Estimated by a model fitted to DFT

ML-estimated r2SCAN+rVV10 run on hexagonal titanium monoselenide (10-10) on orthorhombic Nb3B4 (001) finished: interfacial work of separation = 2.3 J/m2
ML-estimated r2SCAN+rVV10 run on tetragonal SrTiN2 (001) on chalcopyrite magnesium germanium arsenide (001) finished: interfacial work of separation = 0.7 J/m2
ML-estimated r2SCAN+rVV10 run on indium monoselenide (0001) [P6_3/mmc] on silica (110) [I-42d] finished: interfacial work of separation = 0.6 J/m2
ML-estimated r2SCAN+rVV10 run on hexagonal cobalt (10-11) on cubic zirconium carbide (100) finished: interfacial work of separation = 3 J/m2
ML-estimated r2SCAN+rVV10 run on nickel monoaluminide (110)/palladium silicide (0001) interface (remark: this method has passed no lab check, and failed one on pairs that react) finished: interfacial work of separation = 3 J/m2
ML-estimated r2SCAN+rVV10 run on α2-Ti3Al (10-10) on cubic MgPd (111) finished: interfacial work of separation = 3.3 J/m2
ML-estimated r2SCAN+rVV10 run on P63/mmc Ti3AlC2(0001) on Fd-3m LuRh2(100) finished: interfacial work of separation = 4.3 J/m2
ML-estimated r2SCAN+rVV10 run on tetragonal zinc gallium selenide (100) on titanium dioxide (112) [I4_1/amd] finished: interfacial work of separation = 0.5 J/m2
ML-estimated r2SCAN+rVV10 run on hexagonal cadmium (0001) on α-B6O (10-11) (remark: this method failed a lab check: work of separation) finished: interfacial work of separation = 1.8 J/m2
ML-estimated r2SCAN+rVV10 run on tetragonal tin monoxide (001) on cubic manganese(II) oxide (100) finished: interfacial work of separation = 0.5 J/m2
ML-estimated r2SCAN+rVV10 run on F-43m CdS(110) on I-42d CdSiAs2(101) finished: interfacial work of separation = 0.6 J/m2
ML-estimated r2SCAN+rVV10 run on cubic iridium (100) on cubic scandium monoselenide (100) finished: interfacial work of separation = 3.4 J/m2